{"formula": "Fm-3m Cu(111) on Pnma MoO3(100)", "xc": "ML-r2SCAN+rVV10", "remark": "this method failed a lab check", "work of separation [J/m2]": 0.99}
{"formula": "orthorhombic Cu₂GeTe₃(010)/cubic Ge(100) junction", "xc": "ML-r2SCAN+rVV10", "remark": "this method failed a lab check", "work of separation [J/m2]": 1.08}
{"formula": "tetragonal SnF₄(001)/orthorhombic AlGaN₂(100) [wurtzite (11-20)] junction", "xc": "ML-r2SCAN+rVV10", "remark": "this method failed a lab check", "work of separation [J/m2]": 1.16}
{"formula": "fluorite-type RaF₂(111)/monoclinic ScNbO₄(110) junction, lattice match 2", "xc": "ML-r2SCAN+rVV10", "remark": "this method failed a lab check", "work of separation [J/m2]": 0.90}
{"formula": "I4/mcm Hf2Si(001) on R-3m KPrO2(0001)", "xc": "ML-r2SCAN+rVV10", "remark": "this method failed a lab check", "work of separation [J/m2]": 0.32}
{"formula": "hexagonal MoSe₂(0001)/cubic NiMnSb(111) junction", "xc": "ML-r2SCAN+rVV10", "remark": "this method failed a lab check", "work of separation [J/m2]": 1.04}
{"formula": "1T'-MoTe₂(001)/trigonal BaSb₂O₆(101̄2) junction", "xc": "ML-r2SCAN+rVV10", "remark": "this method failed a lab check", "work of separation [J/m2]": 0.34}
{"formula": "Pm-3m NiAl(111) on P63mc BeO(10-10)", "xc": "ML-r2SCAN+rVV10", "remark": "this method failed a lab check", "work of separation [J/m2]": 1.06}
{"formula": "zinc-blende ZnTe(111)B/hexagonal Ru(0001) junction, lattice match 2", "xc": "ML-r2SCAN+rVV10", "remark": "this method failed a lab check", "work of separation [J/m2]": 2.21}
{"formula": "C40 TaGe₂(101̄1)/monoclinic CuAl(112̄) junction", "xc": "ML-r2SCAN+rVV10", "remark": "this method failed a lab check", "work of separation [J/m2]": 2.66}
{"formula": "trigonal Sc₂C(0001)/orthorhombic Ca₃AsN(110) junction", "xc": "ML-r2SCAN+rVV10", "remark": "this method failed a lab check", "work of separation [J/m2]": 1.08}
{"formula": "cubic Ca₃BiN(100)/cubic Ge(100) junction, lattice match 2", "xc": "ML-r2SCAN+rVV10", "remark": "this method failed a lab check", "work of separation [J/m2]": 1.59}
{"formula": "I41/amd Sn(110) on Im-3m K(110)", "xc": "ML-r2SCAN+rVV10", "remark": "this method failed a lab check", "work of separation [J/m2]": 0.95}
{"formula": "I-4 Cu2ZnGeTe4(001) on P-3m1 Ge2Sb2Te5(0001)", "xc": "ML-r2SCAN+rVV10", "remark": "this method failed a lab check", "work of separation [J/m2]": 0.40}
{"formula": "P42/nmc ZrO2(100) on Pnma SnSe(100)", "xc": "ML-r2SCAN+rVV10", "remark": "this method failed a lab check", "work of separation [J/m2]": 0.71}
{"formula": "bcc Nb(100)/rhombohedral MgB₉N(0001) junction", "xc": "ML-r2SCAN+rVV10", "remark": "this method failed a lab check", "work of separation [J/m2]": 3.97}
{"formula": "trigonal CaMg₂As₂(0001)/rhombohedral Ba₃As₂O₈(0001) junction", "xc": "ML-r2SCAN+rVV10", "remark": "this method failed a lab check", "work of separation [J/m2]": 0.66}
{"formula": "hexagonal Ti(0001)/thortveitite-type In₂Si₂O₇(110) junction", "xc": "ML-r2SCAN+rVV10", "remark": "this method failed a lab check", "work of separation [J/m2]": 3.75}
{"formula": "rhombohedral InSe(0001)/monoclinic ScTaO₄(110) junction", "xc": "ML-r2SCAN+rVV10", "remark": "this method failed a lab check", "work of separation [J/m2]": 0.30}
{"formula": "rhombohedral NiS(022̄1)/spinel ZnAl₂S₄(110) junction", "xc": "ML-r2SCAN+rVV10", "remark": "this method failed a lab check", "work of separation [J/m2]": 0.64}
{"formula": "cubic TiNiSn(100)/cubic AlAs(110) junction", "xc": "ML-r2SCAN+rVV10", "remark": "this method failed a lab check", "work of separation [J/m2]": 1.79}
{"formula": "rhombohedral InSe(0001)/cubic ZnS(100) junction", "xc": "ML-r2SCAN+rVV10", "remark": "this method failed a lab check", "work of separation [J/m2]": 0.31}
{"formula": "cubic Fe₃O₄(111)/rhombohedral ZnGeO₃(0001) junction", "xc": "ML-r2SCAN+rVV10", "remark": "this method failed a lab check", "work of separation [J/m2]": 1.53}
{"formula": "P63/mmc La(0001) on Im-3m Ir3Ge7(110)", "xc": "ML-r2SCAN+rVV10", "remark": "this method failed a lab check", "work of separation [J/m2]": 3.02}
{"formula": "P-3m1 SrMg2N2(10-11) on P42/mmc PtS(110), fit 3", "xc": "ML-r2SCAN+rVV10", "remark": "this method failed a lab check", "work of separation [J/m2]": 1.39}
{"formula": "tetragonal Ir₃Si(001)/hexagonal PdTe(101̄0) junction", "xc": "ML-r2SCAN+rVV10", "remark": "this method failed a lab check", "work of separation [J/m2]": 2.69}
{"formula": "trigonal MgCl₂(0001)/hexagonal Ru(0001) junction", "xc": "ML-r2SCAN+rVV10", "remark": "this method failed a lab check", "work of separation [J/m2]": 0.44}
{"formula": "cubic CuI(110)/tetragonal SnO₂(100) junction, lattice match 3", "xc": "ML-r2SCAN+rVV10", "remark": "this method failed a lab check", "work of separation [J/m2]": 0.40}
{"formula": "scheelite CaWO₄(101)/hexagonal WSe₂(0001) junction, lattice match 2", "xc": "ML-r2SCAN+rVV10", "remark": "this method failed a lab check", "work of separation [J/m2]": 0.32}
{"formula": "orthorhombic ZnSb(100)/cubic GaN(110) junction", "xc": "ML-r2SCAN+rVV10", "remark": "this method failed a lab check", "work of separation [J/m2]": 1.17}
{"formula": "Pbam Bi2Al4O9(100) on Pmn21 Cu2CdSiS4(110)", "xc": "ML-r2SCAN+rVV10", "remark": "this method failed a lab check", "work of separation [J/m2]": 0.49}
{"formula": "Pcca BiGaO3(001) on P42/mnm SnO2(110)", "xc": "ML-r2SCAN+rVV10", "remark": "this method failed a lab check", "work of separation [J/m2]": 1.57}